According to ML-r2SCAN+rVV10 with HSE06 band edges, SrGa$_4$O$_7$(100)/ZnSnO$_3$(11$\bar{2}$0) has a valence-band edge of the film above that of the substrate of 0.40 eV.
According to ML-r²SCAN, CrP$_2$ on top of ZnSe(001) has a specific interfacial energy of 1.42 J/m2.
According to ML-r²SCAN, Ce$_3$Hf$_9$Fe$_{13}$Tc$_3$Au$_{12}$ (R$\bar{3}$m) has an E$_{form}$ of -0.31 eV/atom.
According to ML-r2SCAN+rVV10 with HSE06 band edges, P-3m1 Ta2C(0001) on Cm ScAl3N4(010) [wurtzite (11-20)] (remark: this method failed a lab check) has an n-type SBH of 1.90 eV.
At the ML-r²SCAN level, YMn2Cu10Au3 (C2/m) shows a compression modulus of 133 GPa.
At the ML-r²SCAN level, Ni$_2$CeO$_4$ (Pbam) shows a m$_e$* of 22.9 m_0.
At the ML-r²SCAN level, TlAsSe2 (P43212) shows an estimated energy gap of 1.27 eV.
At the ML-r2SCAN+rVV10 level, the LiBr(100)/hexagonal La(0001) interface (remark: this method failed a lab check) shows an interface separation energy of 0.62 J/m2.